crystal  symmetry  functional  static k value
KNa2RhH6  P-3m1  ML-r2SCAN  6.8
LaSb3O9  #11  ML-r2SCANh  13.2
SrBi6O4(VO4)4  P-1  ML-r2SCAN  34.6
DyLu2O4Br  #123  ML-r2SCAN  14.1
LuAg2OF6  #160  ML-r2SCAN  11.3
Sr2GeO4  P21/c  ML-r2SCAN  12.2
HfTeSe  #118  ML-r2SCAN and r2SCAN+rVV10  24.2
MgB12In2  #74  ML-r2SCAN  19.6
FeGe(ScO3)2  P-1  ML-r2SCAN+U and HSE06  15.0
SrAgSbSe3  P21/m  ML-r2SCAN and r2SCAN+rVV10  57.5
Sr2TiGeO6  #14  ML-HSE06  35.6
CsSr2PaO5  #71  ML-r2SCAN  15.6
NaZnCrF6  P-31c  ML-r2SCAN+U and HSE06  5.41
Sr6Ni5O15  #155  ML-r2SCAN+U and HSE06  15.8
SrAl2C2  #38  ML-r2SCAN  18.4
BaCdGeSe4  #40  ML-r2SCAN and r2SCAN+rVV10  9.7
Rb2FeVO4  #2  ML-r2SCAN+U, with HSE06's ε∞  8.9
KRbTaVO6  Cc  ML-r2SCAN  23.2
Ta2O5  C2/c  ML-r2SCANh  30.4
Ba3V2SnF12  #36  ML-r2SCAN and HSE06  13.1
SrCoF5  #14  ML-r2SCAN+U and HSE06  8.5
Mg4HfTi3Zr4O20  P-1  ML-PBE0  30.0
Ba3Sn2PbW5O21  Pc  ML-r2SCAN+U and HSE06  24.0
CeTh2O6  #71  ML-PBE0  23.5